Estimates from a network trained on simulations for materials that may not exist (not simulated directly):

* Sn(100) on top of ReO3(110): ML-r²SCAN+rVV10 interfacial separation 1.9 Å
* Pb(001) on top of B-ended MoB2(0001): ML-r²SCAN+rVV10 interfacial separation 2.5 Å
* Ag(001) on top of PbF2(111): ML-r²SCAN+rVV10 interfacial separation 2.4 Å
* Cu(111) on ZrO2(111) (baddeleyite structure): ML-r²SCAN+rVV10 interfacial separation 1.8 Å
* Os(0001) on RuSi(110) (caesium chloride structure): ML-r²SCAN+rVV10 interfacial separation 2.1 Å
* Cu3Au(111) on top of HfN(110): ML-r²SCAN+rVV10 interfacial separation 2.2 Å
* Ta(110) on top of SrSnO3(001): ML-r²SCAN+rVV10 interfacial separation 1.1 Å
* Ag(111) on top of SnO2(101): ML-r²SCAN+rVV10 interfacial separation 2.0 Å
* Pd(111) on top of ReB2(10−10): ML-r²SCAN+rVV10 interfacial separation 1.9 Å
* Al(001) on W2C(111) (ζ-Fe2N structure): ML-r²SCAN+rVV10 interfacial separation 1.4 Å
* Tl(0001) on NiSi(011) (MnP structure): ML-r²SCAN+rVV10 interfacial separation 2.0 Å
* Ru(0001) on MgO(001) (rock salt structure): ML-r²SCAN+rVV10 interfacial separation 2.6 Å
* Sb(0001) on top of WSi2(101): ML-r²SCAN+rVV10 interfacial separation 2.1 Å
* Ag(001) on top of BaWO4(101): ML-r²SCAN+rVV10 interfacial separation 2.5 Å
* NiAl(110) on top of MoN-ended MoN(11−20): ML-r²SCAN+rVV10 interfacial separation 2.0 Å
* Zn(0001) on top of LaOBr(001): ML-r²SCAN+rVV10 interfacial separation 3.4 Å
* Mg(0001) on top of Ta2C(0001): ML-r²SCAN+rVV10 interfacial separation 2.5 Å
* Li(110) on ScN(001) (rock salt structure): ML-r²SCAN+rVV10 interfacial separation 2.2 Å
* Cu(111) on top of SnO2-ended BaSnO3(001): ML-r²SCAN+rVV10 interfacial separation 2.1 Å
* Cu(001) on top of SrHfO3(001): ML-r²SCAN+rVV10 interfacial separation 1.8 Å
* Re(0001) on top of BaF2(111): ML-r²SCAN+rVV10 interfacial separation 2.3 Å
* Cu(001) on CaSnO3(001) (orthorhombic perovskite structure): ML-r²SCAN+rVV10 interfacial separation 1.5 Å
* Au(001) on top of Sc2O3(110): ML-r²SCAN+rVV10 interfacial separation 2.2 Å
* Li(110) on top of LaAlO3(10−14): ML-r²SCAN+rVV10 interfacial separation 1.3 Å